Machine-learned estimates follow: all values approximate what the named method would give, and none is a calculation or measurement. Some random noise has been added.

For reference, the surrogate r2SCAN minimum segregation energy (interface minus semiconductor interior, at the most favourable site) for the NiGe/Ge(111) heterointerface hosting an interstitial Pd atom (remark: an idealized interface) is about -1.38 eV.
What does surrogate r2SCAN give for the segregation energy (minimum dopant energy over interface sites minus its energy within the semiconductor) of Se occupying one Si site at the interface between amorphous Sc0.9Hf0.1O1.55 and Si(001) (remark: an idealized interface; a learned potential made the glass)? -1.3 eV.
Question: For an extra vanadium atom between lattice sites at the interface of Si(111) with an overlayer of Ta2AlC (remark: an idealized interface), what is the interface segregation energy in surrogate r2SCAN? Answer: -2.0 eV.
Property: segregation energy (negative when the best interface site is more stable than a site inside the semiconductor); system: substitutional Sn at the Si(110) face beneath a layer of Cu (remark: an idealized interface); surrogate r2SCAN value: 0.11 eV.
For a system consisting of the Y (hcp)/SiGe(001) heterointerface hosting Mg occupying one Si site (remark: an idealized interface), the surrogate r2SCAN segregation energy per atom (most stable interface position minus a position inside the semiconductor) is -2.29 eV.
Density functional theory with surrogate r2SCAN puts the segregation energy (final minus initial energy as the dopant leaves the semiconductor interior for the best interface site) for one Pt atom in an interstitial position at an interface site in the ScPd3/Si(111) stack (remark: an idealized interface) at -3.2 eV.
